Estimates, from a fitted model

For each compound: ML-estimated shear modulus [GPa]; ML-estimated average atomic volume [Å³ per atom]; ML-estimated formation enthalpy per atom [eV atom⁻¹]
As1 Co1 O1 Yb1 48.2 14.96 -1.73
Co4 Ge2 Yb1 53 13.72 -0.40
SrF₁.₇H₀.₃ 32.3 15.88 -3.71
Ti0.96Ta0.0042V0.2058Cr1.83 69 13.81 -0.03
Mg₂Si₀.₅₉₂₅Sn₀.₁₉₇₅Ge₀.₂Sb₀.₀₁ 43.9 22.2 -0.27
Al4 C5 Ge1 Si1 113 11.52 -0.17
hexagonal Ir1 Ni4 Tb1 (P6/mmm) 79 14.16 -0.36
Pd₀.₃Pt₀.₇ 63 14.94 -0.01
rhombohedral MnBr₀.₂Cl₀.₈O₃ (R3m) 15.7 15.80 -1.00
F3 Li1 Mg1 52 9.81 -3.63
B1 Rh1 111 9.87 -0.43
NbCr2IO8 72 11.97 -2.02
TlCdGaSe3 14.2 27.2 -0.62
Bi2 O1 Rh3 Te1 36.5 19.18 -0.48
Mn2AlMo2 88 13.94 -0.18
Lu2Si4V3 88 15.81 -0.72